AlLaSr (P63/mmc, No. 194) | ML-r2SCAN meta-GGA | rms band velocity at the Fermi level: 2.97 ×10⁵ m/s
SrGa2Au9 (R-3m) | ML-r2SCAN meta-GGA | rms band velocity at the Fermi level: 6.84 ×10⁵ m/s
Cr5La2Ca3O14 (Cm, No. 8) | ML-r2SCAN meta-GGA | rms band velocity at the Fermi level: 1.30 ×10⁵ m/s
DyPdCd (P-62m) | ML-r2SCAN meta-GGA | rms band velocity at the Fermi level: 3.96 ×10⁵ m/s
Mg5Ce4Ca (P4/mmm, No. 123) | ML-r2SCAN meta-GGA | rms band velocity at the Fermi level: 2.11 ×10⁵ m/s
YGa8Sb2 (C2/m) | ML-r2SCAN meta-GGA | rms band velocity at the Fermi level: 6.91 ×10⁵ m/s
Ba3Er7In4 (C2/m) | ML-r2SCAN meta-GGA | rms band velocity at the Fermi level: 2.03 ×10⁵ m/s
Zr4C2Ir (C2/m, No. 12) | ML-r2SCAN meta-GGA | rms band velocity at the Fermi level: 3.69 ×10⁵ m/s
OZnSn (P63/mmc) | ML-r2SCAN meta-GGA | rms band velocity at the Fermi level: 8.8 ×10⁵ m/s
AgAl14Ni (Amm2, No. 38) | ML-r2SCAN meta-GGA | rms band velocity at the Fermi level: 8.5 ×10⁵ m/s
Ni2CaSb2 (P4/nmm, No. 129) | ML-r2SCAN meta-GGA | rms band velocity at the Fermi level: 5.03 ×10⁵ m/s
Al2RhY2 (Immm, No. 71) | ML-r2SCAN meta-GGA | rms band velocity at the Fermi level: 4.05 ×10⁵ m/s
RhPt4Co2Sc5Gd6 (Pm, No. 6) | ML-r2SCAN meta-GGA | rms band velocity at the Fermi level: 2.35 ×10⁵ m/s
La2H5 (I41/amd) | ML-r2SCAN meta-GGA | rms band velocity at the Fermi level: 4.09 ×10⁵ m/s
PtGaAl4Sc2 (R3, No. 146) | ML-r2SCAN meta-GGA | rms band velocity at the Fermi level: 5.20 ×10⁵ m/s
CuAgV3 (C2/m) | ML-r2SCAN meta-GGA | rms band velocity at the Fermi level: 2.34 ×10⁵ m/s